A fitted model's guesses for possibly hypothetical materials.

| Crystal | Space group | Theory | Result |
|---|---|---|---|
| NbPO5 | P212121 | ML-DFT-r2SCAN | intensity of the strongest infrared line 2197 km/mol |
| LiNa4SnSb3 | #146 | ML-DFT-r2SCAN | r2SCAN-calculated gap in the absence of spin-orbit effects 0.68 eV |
| Y2Bi4O8Te | #123 | ML-DFT-r2SCAN | vibrational free energy F_vib at T = 100 K 43.3 meV per atom |
| Cd2Sn2AsP3 | #5 | ML-r²SCAN+rVV10 | 13 component of the elastic stiffness tensor in Voigt notation 44 GPa |
| ZnNiSc4O8 | #160 | ML-r²SCAN+U shifted to the HSE06 gap | refractive index in the long-wavelength limit 1.96 |
| PdC10N2H10Cl6 | #2 | ML-r²SCAN+rVV10 | amorphous limit of the lattice thermal conductivity 0.638 W/mK |
| ZrTi2Co9 | #166 | ML-DFT-r2SCAN | spontaneous magnetization 0.864 T |
| Hf12VZn10W | Amm2 | ML-DFT-r2SCAN | volume-specific absorption cross-section σ_abs/V of a small sphere in H₂O (400–700 nm) 14.3 μm²/μm³ |